Machine-learning estimates, not calculations

compound & method & remark & result \\
\hline
P-421c Pd4S(001) on I4/mmm In(101) & ML-r²SCAN+rVV10 & - & work of interfacial separation 3.1 J m⁻² \\
R$\bar{3}$m LiPb(11$\bar{2}$0) on a Cmc2$_1$ Si$_2$N$_2$O(110) substrate & ML-r²SCAN+rVV10 & this method failed a lab check: work of separation & work of interfacial separation 1.7 J m⁻² \\
Fm-3m NdTe(100) on Fd-3m LaRh2(110) & ML-r²SCAN+rVV10 & - & work of interfacial separation 2.1 J m⁻² \\
Al3Sc(111) on HfO2(001) (tetragonal zirconia structure) & ML-r²SCAN+rVV10 & this method failed a lab check: a work of adhesion's change between two substrates & work of separation (WoS) 1.3 J m⁻² \\
P63/mmc Cd(0001) on Im-3m Ta(110) & ML-r²SCAN+rVV10 & - & work of interfacial separation 2.7 J m⁻² \\
P$\bar{6}$m2 NbN(10$\bar{1}$0) on a Pm$\bar{3}$m Pd$_3$Sn(100) substrate & ML-r²SCAN+rVV10 & - & work of interfacial separation 2.5 J m⁻² \\
P4/mmm PdHg(110) on a Pnma Sb$_2$S$_3$(100) substrate & ML-r²SCAN+rVV10 & this method failed a lab check: work of separation & work of interfacial separation 0.7 J m⁻² \\
P6$_3$/mmc Hf(10$\bar{1}$0) on a P6/mmm ScB$_2$(11$\bar{2}$0) substrate & ML-r²SCAN+rVV10 & - & work of interfacial separation 4.1 J m⁻² \\
P$\bar{3}$m1 PtSe$_2$(0001) on a P6$_3$/mmc TaS$_2$(0001) substrate & ML-r²SCAN+rVV10 & - & work of interfacial separation 0.4 J m⁻² \\
Pm$\bar{3}$m YAg(110) on an I4$_1$/amd Sn(100) substrate & ML-r²SCAN+rVV10 & - & work of interfacial separation 2 J m⁻² \\
Pm-3m CoAl(111) on Pnma SrY2O4(100) & ML-r²SCAN+rVV10 & this method failed a lab check: work of separation & work of interfacial separation 1.1 J m⁻² \\
Pb(001) on NbSi2(11−21) (C40 structure) & ML-r²SCAN+rVV10 & this method has passed no lab check, and failed one on pairs that react & work of separation (WoS) 1.4 J m⁻² \\
I4$_1$/amd ThCl$_4$(001) on a F$\bar{4}$3m CdS(110) substrate & ML-r²SCAN+rVV10 & - & work of interfacial separation 0.2 J m⁻² \\
P6$_3$/mmc Ta$_2$AlC(0001) on a P4$_2$/mnm Ti$_2$N(110) substrate & ML-r²SCAN+rVV10 & - & work of interfacial separation 4.2 J m⁻² \\
I$\bar{4}$ Ti$_3$Ge(101) on an I4/m Nb$_5$Te$_4$(100) substrate & ML-r²SCAN+rVV10 & - & work of interfacial separation 2.1 J m⁻² \\
Pnma ZrPtGe(001) on a P4/mmm MnGa(001) substrate & ML-r²SCAN+rVV10 & - & work of interfacial separation 3.7 J m⁻² \\
Pm$\bar{3}$m ZrRh$_3$(100) on an I4/mmm TiAl$_3$(001) substrate & ML-r²SCAN+rVV10 & - & work of interfacial separation 6.3 J m⁻² \\
Fm$\bar{3}$m Au(111) on a P4/nmm LaOF(100) substrate & ML-r²SCAN+rVV10 & this method failed a lab check: work of separation & work of interfacial separation 0.7 J m⁻² \\
P$\bar{3}$m1 SiTe$_2$(0001) on a P6$_3$/mcm Zr$_5$Si$_3$(10$\bar{1}$0) substrate & ML-r²SCAN+rVV10 & - & work of interfacial separation 2.7 J m⁻² \\
Fm$\bar{3}$m TaN(100) on a Pnma NiSi(001) substrate & ML-r²SCAN+rVV10 & - & work of interfacial separation 2.3 J m⁻² \\
P$\bar{3}$c1 Mg$_4$Nb$_2$O$_9$(0001) on a R$\bar{3}$c CaCO$_3$(0001) substrate & ML-r²SCAN+rVV10 & - & work of interfacial separation 1.2 J m⁻² \\
R$\bar{3}$m RbDyO$_2$(0001) on a P3$_1$21 Se(10$\bar{1}$0) substrate & ML-r²SCAN+rVV10 & - & work of interfacial separation 0.5 J m⁻² \\
cubic RuAl(100)/cubic Rb2PtCl6(110) stack & ML-r²SCAN+rVV10 & this method failed a lab check: work of separation & work of interfacial separation 1.6 J m⁻² \\